# Output of a DFT surrogate (not calculations)

We ran ML-r2SCAN on Ba3Gd2O5S (space group No. 123) and found that its high-frequency dielectric constant ε_∞ is 4.34.
When Ge8Te7S (space group R3m) is calculated with ML-r2SCAN, the high-frequency dielectric constant ε_∞ (r2SCAN) is 30.9.
When Mg3Te2Se (space group Pmm2) is calculated with ML-r2SCAN, the high-frequency dielectric constant ε_∞ (r2SCAN) is 4.77.
We ran ML-r²SCANh on PPuN2 (space group No. 166) and found that its high-frequency dielectric constant ε_∞ is 8.6.
We ran ML-HSE06 on ordered MgTe0.75S0.25 (space group No. 160) and found that its high-frequency dielectric constant ε_∞ is 4.72.
We ran ML-HSE06 on ZnF2 (space group No. 15) and found that its high-frequency dielectric constant ε_∞ is 2.16.
When CoGaO3 (space group No. 63) is calculated with ML-r²SCAN+U, the high-frequency dielectric constant ε_∞ is 5.65.
When Ba2GaO3 (space group No. 12) is calculated with ML-r2SCAN, the high-frequency dielectric constant ε_∞ (r2SCAN) is 4.25.
When Na3AlP2 (space group No. 72) is calculated with ML-HSE06, the high-frequency dielectric constant ε_∞ is 5.75.
We ran ML-r²SCAN+U and HSE06 on FeSb3(VO4)6 (space group No. 7) and found that its high-frequency dielectric constant ε_∞ is 3.74.
When LiSrNpO5 (space group No. 15) is calculated with ML-r2SCAN, the high-frequency dielectric constant ε_∞ (r2SCAN) is 4.06.
We ran ML-HSE06 on ScIrSe3 (space group No. 62) and found that its high-frequency dielectric constant ε_∞ is 11.6.
When Si6B7As7H36 (space group R3) is calculated with ML-r2SCAN, the high-frequency dielectric constant ε_∞ (r2SCAN) is 2.74.
When RaSr5O6 (space group No. 12) is calculated with ML-HSE06, the high-frequency dielectric constant ε_∞ is 3.44.
When CaMnInCu5S6 (space group No. 187) is calculated with ML-HSE06, the high-frequency dielectric constant ε_∞ is 7.30.
When Ra3Dy4O9 (space group No. 155) is calculated with ML-HSE06, the high-frequency dielectric constant ε_∞ is 3.79.
When C16H21NO2 (space group No. 4) is calculated with ML-r2SCAN, the high-frequency dielectric constant ε_∞ (r2SCAN) is 2.63.
We ran ML-HSE06 on Mg2YTaN4 (space group No. 10) and found that its high-frequency dielectric constant ε_∞ is 7.24.
When Ca9As2Se6 (space group No. 189) is calculated with ML-r2SCAN, the high-frequency dielectric constant ε_∞ is 5.99.
We ran ML-r²SCAN and r²SCAN+rVV10 on Hg3Ga2S6 (space group No. 5) and found that its high-frequency dielectric constant ε_∞ is 6.88.
When Y10Si2O19 (space group No. 6) is calculated with ML-r2SCAN, the high-frequency dielectric constant ε_∞ (r2SCAN) is 3.62.
When BaSc2S4 (space group No. 1) is calculated with ML-r2SCAN, the high-frequency dielectric constant ε_∞ is 6.16.
We ran ML-r2SCAN on Rb2SiF6 (space group No. 225) and found that its high-frequency dielectric constant ε_∞ is 1.89.
We ran ML-r2SCAN on Sr8Bi5I (space group No. 82) and found that its high-frequency dielectric constant ε_∞ (r2SCAN) is 9.3.
We ran ML-r2SCAN on Mg2HgCdS4 (space group No. 82) and found that its high-frequency dielectric constant ε_∞ (r2SCAN) is 4.97.
We ran ML-HSE06 on Cs3CrFe4F16 (space group No. 4) and found that its high-frequency dielectric constant ε_∞ is 2.38.
We ran ML-r2SCAN on LaF3 (space group No. 223) and found that its high-frequency dielectric constant ε_∞ (r2SCAN) is 2.73.
We ran ML-r²SCAN+U and HSE06 on Cs2MnCu5As2IrO14 (space group No. 11) and found that its high-frequency dielectric constant ε_∞ is 3.75.
We ran ML-r2SCAN on LuAg(CO3)2 (space group P21) and found that its high-frequency dielectric constant ε_∞ is 3.15.
When RbLiMgS2 (space group No. 119) is calculated with ML-r²SCAN and r²SCAN+rVV10, the high-frequency dielectric constant ε_∞ is 3.55.
We ran ML-r2SCAN on Ba4MgCr2O16 (space group No. 8) and found that its high-frequency dielectric constant ε_∞ is 3.45.
We ran ML-r2SCAN on YIn(PO4)2 (space group I-4m2) and found that its high-frequency dielectric constant ε_∞ is 3.18.